1. CsRh₂B₂ (I4/mmm): ML-r2SCAN+rVV10 shear modulus 35.5 GPa
2. cubic K(110) on a cubic GaAs(100) substrate: ML-r2SCAN+rVV10 with HSE06 band edges (remark: this method failed a lab check) Schottky barrier Φ_n 0.58 eV
3. In₀.₈₁₂₅Ga₀.₁₈₇₅As₀.₃₇₅P₀.₆₂₅/InAlAs (In fraction 0.9375) heterojunction, (001) orientation, at the in-plane lattice constant of InP: ML-HSE06 + SOC (remark: this method failed a lab check) conduction band step from the first layer to the second layer -0.25 eV
4. AlF₃(011̄2)–Cu(001) interface: ML-r2SCAN+rVV10 with HSE06 band edges Schottky barrier Φ_n 1.95 eV
5. In-Ga-Mg-O glass (cation ratio In:Ga:Mg = 54:39:7): ML-r2SCAN+rVV10 (remark: a learned potential made the glass) Young's modulus 112 GPa
6. amorphous SiO₂–HfO₂ dielectric stack incorporating a layer of Ce–Ti–O with cation fractions of 50% Ce and 50% Ti: ML-r2SCAN meta-GGA (remark: a learned potential made the glass; this method failed a lab check; the HfO2 is largely crystalline) V_t shift -0.388 V
7. CuSO3 (Pban): ML-r2SCAN+rVV10 hole eff. mass 3.3 m0
8. Ba3ScN3 (C2/m), (111) surface, from the bulk band edges: ML-HSE06 hybrid DFT IP 2.03 eV
9. ThHfGe (P-62m), (10-10) surface: ML-r2SCAN meta-GGA γ_surf 1.55 J/m²
10. ScVIr₂Sb₂ (I4̄2d): ML-r2SCAN meta-GGA E_f -0.79 eV atom⁻¹
11. (Zr₀.₄₁Si₀.₃₂Hf₀.₂₃Ti₀.₀₄)O₂ glass: ML-r2SCAN+rVV10 (remark: a learned potential made the glass) Young's modulus 108 GPa
12. AgGa2SbSe2 (I-4m2): ML-DD-RSH-CAM with spin-orbit coupling estimated band gap 0.70 eV
13. Nb₆Mo₃PtIn₂ (P4₂/mmc): ML-r2SCAN meta-GGA shear modulus 75 GPa
14. K₂MnAs₂S₆ (P2₁/c), (001) slab, from the bulk band edges: ML-HSE06 hybrid DFT IP 5.53 eV
15. ScGeTe₃ (P2₁/m): ML-HSE06 hybrid DFT estimated band gap 0.00 eV
16. La2AgAl (Pmm2): ML-r2SCAN meta-GGA plasma frequency ω_p 2.91 eV